SiS₂ (silicon disulfide) (P2₁/c), O substitutional on S (OS), in the growth that favours it most by ML-r2SCAN+rVV10 with HSE06 band edges (remark: further charges may be stable) -> formation energy with Fermi level in mid gap 0.53 eV
ordered Mg₀.₅Cd₀.₅O (Cm), Ba substitutional on O (BaO), in the growth that favours it most by ML-r2SCAN with HSE06 band edges (remark: further charges may be stable) -> formation energy with Fermi level in mid gap 2.92 eV
CaSeO₄ (calcium selenate) (Cmcm), Ca vacancy (VCa), in the growth that favours it most by ML-r2SCAN with HSE06 band edges (remark: further charges may be stable) -> formation energy with Fermi level in mid gap 1.95 eV
SiO₂ (silica) (R3̄c), interstitial H (Hᵢ) by an ML model of the study of a defect (r2SCAN, against HSE06's band edges) (remark: further charges may be stable) -> defect's formation energy in mid-gap, under the growth that favours it 2.10 eV
MgTa₂Ir₃Sb₃ (Cc), Ga substitutional on Sb (GaSb), in the growth that favours it most by ML-r2SCAN with HSE06 band edges (remark: further charges may be stable) -> formation energy with Fermi level in mid gap 0.71 eV
Sr₃Co(CN)₃ (P6₃/m), P substitutional on N (PN), in the growth that favours it most by ML-r2SCAN with HSE06 band edges (remark: further charges may be stable) -> formation energy with Fermi level in mid gap 1.90 eV
HfSnGeS₄ (Pnma), S vacancy (VS), in the growth that favours it most by ML-r2SCAN+rVV10 with HSE06 band edges (remark: further charges may be stable) -> formation energy with Fermi level in mid gap 1.75 eV
MnPO₃F (P2₁/c), F antisite on the O site (FO), in the growth that favours it most by ML-r2SCAN+rVV10 with HSE06 band edges (remark: further charges may be stable) -> formation energy with Fermi level in mid gap 1.16 eV
Zn₂SnO₄ (zinc orthostannate) (Imma), Sb substitutional on Sn (SbSn), in the growth that favours it most by ML-r2SCAN with HSE06 band edges (remark: further charges may be stable) -> formation energy with Fermi level in mid gap -1.07 eV
Bi₂OSe₂ (P4/nmm), Se antisite on the O site (SeO), in the growth that favours it most by ML-r2SCAN+rVV10 with HSE06 band edges (remark: further charges may be stable) -> formation energy with Fermi level in mid gap 1.81 eV
Cu2CdSiSe4 (Pmn21), interstitial Mg by an ML model of the study of a defect (r2SCAN, against HSE06's band edges) (remark: further charges may be stable) -> defect's formation energy in mid-gap, under the growth that favours it 2.74 eV
SrHfSnS₅ (Imma), S vacancy (VS), in the growth that favours it most by ML-r2SCAN with HSE06 band edges (remark: further charges may be stable) -> formation energy with Fermi level in mid gap 0.23 eV